ML-HSE06 predicts that Th₅Zr₁₀As₈N₁₂ (Pnma) has a static permittivity of 35.8. ML-r2SCAN and r2SCAN+rVV10 predicts that NaAs4O6Br (Pnma) has a static permittivity of 11.1. ML-r2SCAN and HSE06 predicts that Nd₁₅As₂Ru₃O₃₅ (P6₃mc) has a static permittivity of 17.0. ML-r2SCANh predicts that indium aluminum arsenide (In₂Al₃As₅) (C2) has a static permittivity of 11.2. ML-r2SCAN gives V(PS₃)(S₂) (Cc) a static permittivity of 7.7. ML-r2SCAN gives SrVO3At (Pnma) a static permittivity of 13.6. ML-r2SCAN, with PBEsol+U's ε∞ gives Cd8Ga8AsP7S8 (P1) a static permittivity of 11.3. ML-r2SCAN and r2SCAN+rVV10 gives sodium silver magnesium bromide (Na₃Ag₃MgBr₈) (R3̄m) a static permittivity of 8.2.